Estimates for ideal, clean interfaces

surrogate r2SCAN+rVV10 gives Pm-3n Cr3Si(111) on Pnma YScO3(110) (remark: this method failed a lab check: work of separation) a work of separation of 1.94 J/m².